At the ML-r²SCAN+rVV10 level, monoclinic NiPt₂Te₆ [C2/m, No. 12] shows a zero-point vibrational energy of 24 meV/atom.